Surrogate-model predictions

I4/mmm MoSi2(001) on P42/mbc PdSe(001)
functional: ML-predicted r²SCAN+rVV10
remark: this method failed a lab check: work of separation
work per unit area to separate the interface into two free surfaces: 2.28 J/m2

rhombohedral CdCl$_{2}$(0001) covered by orthorhombic Ni$_{3}$B(001)
functional: ML-predicted r²SCAN+rVV10
remark: this method failed a lab check: work of separation
work per unit area to separate the interface into two free surfaces: 0.43 J/m2

cubic LaSn$_{3}$(110) covered by tetragonal Pt$_{3}$Ge(112)
functional: ML-predicted r²SCAN+rVV10
work per unit area to separate the interface into two free surfaces: 2.55 J/m2

P63/mmc Zn(0001) on R-3m Sr2NBr(10-14)
functional: ML-predicted r²SCAN+rVV10
remark: this method failed a lab check: work of separation
work per unit area to separate the interface into two free surfaces: 0.99 J/m2

δ-NbN(100) covered by pyrite-type PdSb$_{2}$(110)
functional: ML-predicted r²SCAN+rVV10
work per unit area to separate the interface into two free surfaces: 1.53 J/m2

cubic LaNi$_{2}$(100) covered by orthorhombic Y$_{3}$Ge$_{4}$(001)
functional: ML-predicted r²SCAN+rVV10
work per unit area to separate the interface into two free surfaces: 2.2 J/m2

hexagonal La$_{10}$Si$_{8}$O$_{3}$(10$\bar{1}$0) covered by orthorhombic BaPd(010)
functional: ML-predicted r²SCAN+rVV10
work per unit area to separate the interface into two free surfaces: 1.05 J/m2

Pm-3n V3Sb(100) on I41md TaAs(001)
functional: ML-predicted r²SCAN+rVV10
work per unit area to separate the interface into two free surfaces: 5.13 J/m2

cubic Rb$_{2}$Te(111) covered by tetragonal WSi$_{2}$(110)
functional: ML-predicted r²SCAN+rVV10
remark: this method failed a lab check: work of separation
work per unit area to separate the interface into two free surfaces: 0.59 J/m2

tetragonal FePt(101) covered by tetragonal TiAl$_{3}$(101)
functional: ML-predicted r²SCAN+rVV10
work per unit area to separate the interface into two free surfaces: 3.92 J/m2

Im-3m Fe(110) on P212121 BaGeO3(001)
functional: ML-predicted r²SCAN+rVV10
remark: this method failed a lab check: work of separation
work per unit area to separate the interface into two free surfaces: 0.73 J/m2

bcc K(110) covered by monoclinic TaTe$_{2}$(20$\bar{1}$)
functional: ML-predicted r²SCAN+rVV10
work per unit area to separate the interface into two free surfaces: 0.94 J/m2

rock-salt KF(100) covered by hexagonal TiB$_{2}$(0001)
functional: ML-predicted r²SCAN+rVV10
remark: this method failed a lab check: work of separation
work per unit area to separate the interface into two free surfaces: 0.49 J/m2

cubic LaSn$_{3}$(110) covered by orthorhombic AuSn$_{4}$(010)
functional: ML-predicted r²SCAN+rVV10
work per unit area to separate the interface into two free surfaces: 1.11 J/m2

Fm-3m ThP(100) on P63mc CdS(10-10)
functional: ML-predicted r²SCAN+rVV10
remark: this method failed a lab check: work of separation
work per unit area to separate the interface into two free surfaces: 0.9 J/m2

Ni(111) on Sc-ended ScB2(0001) (aluminium diboride structure)
functional: ML-predicted r²SCAN+rVV10
remark: this method has passed no lab check, and failed one on pairs that react
reversible work per unit area to separate the interface into two free surfaces: 4.52 J/m2

Fm-3m AgBr(100) on I-42d MgSiAs2(001)
functional: ML-predicted r²SCAN+rVV10
work per unit area to separate the interface into two free surfaces: 0.77 J/m2

tetragonal Si$_{3}$Ge(112) [diamond structure (110)] covered by orthorhombic HfGeTe$_{4}$(010)
functional: ML-predicted r²SCAN+rVV10
work per unit area to separate the interface into two free surfaces: 0.77 J/m2

cubic MgPd(110) covered by bcc Mo(111)
functional: ML-predicted r²SCAN+rVV10
work per unit area to separate the interface into two free surfaces: 2.94 J/m2

cubic ZnSe(110) covered by monoclinic Ir$_{4}$Si$_{5}$(100)
functional: ML-predicted r²SCAN+rVV10
remark: this method failed a lab check: work of separation
work per unit area to separate the interface into two free surfaces: 0.72 J/m2

trigonal GaPO$_{4}$(0001) covered by hexagonal V$_{2}$AlC(0001)
functional: ML-predicted r²SCAN+rVV10
remark: this method failed a lab check: work of separation
work per unit area to separate the interface into two free surfaces: 3.05 J/m2

monoclinic ZrTe$_{3}$(001) covered by rock-salt ErAs(100)
functional: ML-predicted r²SCAN+rVV10
work per unit area to separate the interface into two free surfaces: 0.63 J/m2

Cccm SrGa2Te4(110) on I41/amd YPO4(100)
functional: ML-predicted r²SCAN+rVV10
work per unit area to separate the interface into two free surfaces: 0.6 J/m2

rhombohedral RbSmS$_{2}$(0001) covered by tetragonal Hf$_{3}$Te$_{2}$(001)
functional: ML-predicted r²SCAN+rVV10
remark: this method failed a lab check: work of separation
work per unit area to separate the interface into two free surfaces: 0.17 J/m2